Learned estimates of DFT results for real and hypothetical materials (not first-principles results):

orthorhombic AgIn3Sc6Se14 (Pnn2, no. 34) by ML-r2SCAN+rVV10 and r2SCAN → average ħω_LO 29 meV
orthorhombic AlLi3SiO5 (Pna2_1, no. 33) by ML-r2SCAN → average ħω_LO 93 meV
monoclinic Na3CoC6N6 (P2_1/c, no. 14) by ML-r2SCAN → average ħω_LO 28 meV
orthorhombic Au2GeS3 (Cmc2_1, no. 36) by ML-r2SCAN+rVV10 and r2SCAN → average ħω_LO 31 meV
orthorhombic Ca2Si (Pnma, no. 62) by ML-r2SCAN → average ħω_LO 31 meV
hexagonal Ti2N2O (P6_3/mmc, no. 194) by ML-r2SCAN → average ħω_LO 85 meV
rhombohedral CsZrAsS (R3m, no. 160) by ML-r2SCAN+rVV10 and r2SCAN → average ħω_LO 29 meV
BaC2 (I4/mmm) by ML-r2SCAN → average ħω_LO 39 meV